Estimates for ideal, clean interfaces

I4/mmm In(101) on Cmcm YGe3(001) by ML-r2SCAN+rVV10 → ideal work of separation 1.25 J m⁻²
W2B (101) [I4/mcm] covered by Bi (0001) [R-3m] by ML-r2SCAN+rVV10 → ideal work of separation 2.06 J m⁻²
CoO-ended PtCoO2 (01−11) (delafossite type)/Mg (0001) interface by ML-r2SCAN+rVV10 (remark: this method has passed no lab check, and failed one on pairs that react) → ideal work of separation 2.48 J m⁻²
ScVO4 (100) [I41/amd] covered by BaAg2 (011) [Imma] by ML-r2SCAN+rVV10 (remark: this method failed a lab check: work of separation) → ideal work of separation 0.97 J m⁻²